# Neural-network predictions for possibly hypothetical materials (not first-principles results)

Calculations on orthorhombic Li₁₁Np₂TaSe₄O₁₀ (space group P222, #16) with ML-r2SCAN+rVV10 shifted to the HSE06 gap yield a refractive index at long wavelengths of 2.13.
Calculations on rhombohedral TiV(NbO₄)₃ (space group R3c, #161) with ML-r2SCAN shifted to the HSE06 gap yield a refractive index at long wavelengths of 2.19.
Calculations on Cs2PaI4Br2 (space group C2/m) with ML-r2SCAN+rVV10 shifted to the HSE06 gap yield a refractive index at long wavelengths of 1.83.
Calculations on trigonal Mo(PO₄)₂ (space group P-3m1, #164) with ML-r2SCAN+rVV10 shifted to the HSE06 gap yield a refractive index at long wavelengths of 2.18.
With ML-r2SCAN shifted to the HSE06 gap, we obtain for BiAgGe2S6 (space group C2/c) a refractive index at long wavelengths of 2.78.
With ML-r2SCAN+rVV10 shifted to the HSE06 gap, we obtain for Ge7H6N4O4 (space group P-1) a refractive index at long wavelengths of 1.91.
Calculations on monoclinic AgCuF₃ (space group C2/m, #12) with ML-r2SCAN+U shifted to the HSE06 gap yield a refractive index at long wavelengths of 1.73.
Calculations on monoclinic C₆H₆Ba₂F₂CuN₄ (space group P2₁/c, #14) with ML-r2SCAN+rVV10 shifted to the HSE06 gap yield a refractive index at long wavelengths of 1.70.
With ML-r2SCAN+rVV10 shifted to the HSE06 gap, we obtain for KC9OF9 (space group P41) a refractive index at long wavelengths of 1.63.
With ML-r2SCAN+rVV10 shifted to the HSE06 gap, we obtain for triclinic C₂₀H₁₀N₄O₂ (space group P-1, #2) a refractive index at long wavelengths of 2.10.
With ML-r2SCAN shifted to the HSE06 gap with spin–orbit coupling, we obtain for monoclinic ZrS₅ (space group Cm, #8) a refractive index at long wavelengths of 2.72.
Calculations on Sr5(VO4)3F (space group P63/m) with ML-r2SCAN shifted to the HSE06 gap yield a refractive index at long wavelengths of 1.84.
Calculations on monoclinic Na₃ZnSbSe₄ (space group P2₁/c, #14) with ML-r2SCAN+rVV10 shifted to the HSE06 gap yield a refractive index at long wavelengths of 2.47.
Calculations on monoclinic C₁₀H₁₆FN₃ (space group Cc, #9) with ML-r2SCAN+rVV10 shifted to the HSE06 gap yield a refractive index at long wavelengths of 1.66.
Calculations on monoclinic Cs₃Ti(PO₄)₂ (space group C2/m, #12) with ML-r2SCAN shifted to the HSE06 gap yield a refractive index at long wavelengths of 1.66.
Calculations on Fr2PbBrCl5 (space group I4mm) with ML-r2SCAN+rVV10 shifted to the HSE06 gap yield a refractive index at long wavelengths of 1.88.